# Learned estimates of DFT results for materials that may not exist (not first-principles results)

* Mg3SbBO3 (space group P6_3/mmc, No. 194): ML-r²SCAN (remark: without LO-TO splitting) highest phonon wavenumber at q = 0 (without LO–TO splitting) 1262 cm⁻¹
* SrFeTi(PO4)3 (space group R3c, No. 161): ML-r2SCAN+U (remark: without LO-TO splitting) highest phonon wavenumber at q = 0 (without LO–TO splitting) 1225 cm⁻¹
* TiPt6Sn (space group I4/mmm, No. 139): ML-r²SCAN (remark: without LO-TO splitting) highest phonon wavenumber at q = 0 (without LO–TO splitting) 228 cm⁻¹
* CaPbZn2F8 (space group I-4, No. 82): ML-r²SCAN (remark: without LO-TO splitting) highest phonon wavenumber at q = 0 (without LO–TO splitting) 452 cm⁻¹
* Mo5B3 (space group I4/mcm, No. 140): ML-r²SCAN (remark: without LO-TO splitting) highest phonon wavenumber at q = 0 (without LO–TO splitting) 629 cm⁻¹
* Pd2MoF8 (space group P-1): ML-r2SCAN+U+rVV10 (remark: without LO-TO splitting) highest phonon wavenumber at q = 0 (without LO–TO splitting) 630 cm⁻¹
* In2Ag3Sb4SeS10 (space group Pm, No. 6): ML-r²SCAN (remark: without LO-TO splitting) highest phonon wavenumber at q = 0 (without LO–TO splitting) 316 cm⁻¹
* LaYFe2SnS7 (space group P3_2, No. 145): ML-r2SCAN+rVV10 (remark: without LO-TO splitting) highest phonon wavenumber at q = 0 (without LO–TO splitting) 363 cm⁻¹
* Be2(BO3)F (space group C222): ML-r²SCAN (remark: without LO-TO splitting) highest phonon wavenumber at q = 0 (without LO–TO splitting) 1247 cm⁻¹
* Ni2MnTe3 (space group C2/m, No. 12): ML-r2SCAN+rVV10 (remark: without LO-TO splitting) highest phonon wavenumber at q = 0 (without LO–TO splitting) 230 cm⁻¹
* N24H20BCs (space group I-42m, No. 121): ML-r2SCAN+rVV10 (remark: without LO-TO splitting) highest phonon wavenumber at q = 0 (without LO–TO splitting) 3746 cm⁻¹
* CdPdO2 (space group Pmna, No. 53): ML-r²SCAN (remark: without LO-TO splitting) highest phonon wavenumber at q = 0 (without LO–TO splitting) 607 cm⁻¹
* GaAl2CON (space group R-3m, No. 166): ML-r²SCAN (remark: without LO-TO splitting) highest phonon wavenumber at q = 0 (without LO–TO splitting) 844 cm⁻¹
* Dy31SbTe24O24 (space group P1, No. 1): ML-r²SCAN (remark: without LO-TO splitting) highest phonon wavenumber at q = 0 (without LO–TO splitting) 559 cm⁻¹
* MnTi7O16 (space group Pmm2): ML-r²SCAN (remark: without LO-TO splitting) highest phonon wavenumber at q = 0 (without LO–TO splitting) 831 cm⁻¹
* Li2MnSnSe4 (space group Pc, No. 7): ML-r²SCAN (remark: without LO-TO splitting) highest phonon wavenumber at q = 0 (without LO–TO splitting) 333 cm⁻¹
* Ra4U2Co4O15 (space group Pnma, No. 62): ML-r2SCAN+U (remark: without LO-TO splitting) highest phonon wavenumber at q = 0 (without LO–TO splitting) 751 cm⁻¹
* CsSiSe3 (space group P-1, No. 2): ML-r2SCAN+rVV10 (remark: without LO-TO splitting) highest phonon wavenumber at q = 0 (without LO–TO splitting) 497 cm⁻¹
* LaFe3Sc4O12 (space group P-1, No. 2): ML-r²SCAN (remark: without LO-TO splitting) highest phonon wavenumber at q = 0 (without LO–TO splitting) 675 cm⁻¹
* LiMo3N4 (space group Pc, No. 7): ML-r²SCAN (remark: without LO-TO splitting) highest phonon wavenumber at q = 0 (without LO–TO splitting) 711 cm⁻¹
* AgBiAsSeS3 (space group P2/c): ML-r2SCAN+rVV10 (remark: without LO-TO splitting) highest phonon wavenumber at q = 0 (without LO–TO splitting) 345 cm⁻¹
* Mg4Ti2V2N3O4 (space group Pm, No. 6): ML-r²SCAN (remark: without LO-TO splitting) highest phonon wavenumber at q = 0 (without LO–TO splitting) 668 cm⁻¹
* PbTaSbO6 (space group P312, No. 149): ML-r²SCAN (remark: without LO-TO splitting) highest phonon wavenumber at q = 0 (without LO–TO splitting) 719 cm⁻¹
* Sr3N2 (strontium nitride) (space group C2/m, No. 12): ML-r2SCAN+rVV10 (remark: without LO-TO splitting) highest phonon wavenumber at q = 0 (without LO–TO splitting) 430 cm⁻¹
* AgScTeS (space group I-4, No. 82): ML-r²SCAN (remark: without LO-TO splitting) highest phonon wavenumber at q = 0 (without LO–TO splitting) 328 cm⁻¹
* RbSC2 (space group P4_2/mmc, No. 131): ML-r²SCAN (remark: without LO-TO splitting) highest phonon wavenumber at q = 0 (without LO–TO splitting) 1774 cm⁻¹
* Cs2YbMgBi2 (space group P-4m2, No. 115): ML-r²SCAN (remark: without LO-TO splitting) highest phonon wavenumber at q = 0 (without LO–TO splitting) 191 cm⁻¹
* MnV2O7 (space group Cc, No. 9): ML-r2SCAN+U (remark: without LO-TO splitting) highest phonon wavenumber at q = 0 (without LO–TO splitting) 1023 cm⁻¹
* Y7Nb3O18 (space group P-1, No. 2): ML-r2SCANh (remark: without LO-TO splitting) highest phonon wavenumber at q = 0 (without LO–TO splitting) 838 cm⁻¹
* Na2FeSnSe4 (space group Pmn2_1, No. 31): ML-r2SCAN+rVV10 (remark: without LO-TO splitting) highest phonon wavenumber at q = 0 (without LO–TO splitting) 256 cm⁻¹
* HfSi5O12 (space group C2, No. 5): ML-r²SCAN (remark: without LO-TO splitting) highest phonon wavenumber at q = 0 (without LO–TO splitting) 1209 cm⁻¹
* C6H6O4 (space group P2_1/m, No. 11): ML-r2SCAN+rVV10 (remark: without LO-TO splitting) highest phonon wavenumber at q = 0 (without LO–TO splitting) 3345 cm⁻¹